Calculated results with some random noise added

approximate HSE06 gives Ta on Zr's site next to Y on Zr's site in monoclinic ZrO2 a thermodynamic charge transition level (0/-1) from the valence band of 4.69 eV.

approximate HSE06 predicts that S in place of one O atom beside Mg substituting for Hf in monoclinic HfO2 has an energy of the 0/-2 transition above the valence band top of 2.54 eV.

approximate HSE06 gives the first-neighbour pair formed by Ti on the Si sublattice and Mg on the Si sublattice in 4H-SiC a (+1/0) level measured from the valence band maximum of 0.47 eV.

approximate HSE06 gives the nearest-neighbour configuration of a single H interstitial and Ti at a site normally held by Ga in β-Ga2O3 a (+2/+1) level measured from the valence band maximum of 2.84 eV.

approximate HSE06 gives As on C's site next to Si on C's site in diamond a thermodynamic +1/-1 level above the valence band of 4.35 eV.

approximate HSE06 predicts that Li at a site normally held by Ga next to Mn occupying one Ga site in alpha-GaN has a 0/-1 ionization level above the VBM of 1.56 eV.

approximate HSE06 predicts that Ge at a site normally held by In and F at an interstitial site side by side in bixbyite In2O3 in Ia-3 (remark: Ge_In–F_i can rearrange into a lower defect) has a position of the +1/0 level above the VBM of 0.76 eV.

approximate HSE06 predicts that Cl replacing an O atom in bixbyite Y2O3 has a ε(0/-1) referenced to the valence band edge of 5.67 eV.

approximate HSE06 gives As substituting for Si and C substituting for O side by side in α-quartz SiO2 (remark: As_Si–C_O(-3) has rearranged away from the named sites; the host may rearrange around As_Si–C_O(-3); As_Si–C_O(-3) may not be converged; As_Si–C_O can rearrange into a lower defect) a E(-1/-3) − E_VBM of 6.82 eV.

approximate HSE06 gives the nearest-neighbour configuration of substitutional La on the Al site and Ga occupying one Al site in alpha-Al2O3 in R-3c a +2/+1 level, VBM-referenced of 0.21 eV.

approximate HSE06 predicts that a complex of a single C atom replacing N and a single O atom replacing N at nearest-neighbour separation in cubic BN has a transition level for +1/0 relative to the VBM of 0.04 eV.